Estimates for ideal, clean interfaces

ML-r2SCAN+rVV10 gives the LaRh₂(110)/hexagonal GaN(112̄0) interface (remark: this method failed a lab check: work of separation) an ideal work of separation of 2.26 J/m^2.